Compound, Space group, System, Theory, Isotopically pure κ_ph [W/m-K]
CsVSeO6, P312, at 300 K, ML-r²SCAN, 2.7
bismuth lanthanum indium oxide BiLaIn₂O₆, No. 146, absolute temperature 300 K, ML-r²SCAN, 3.1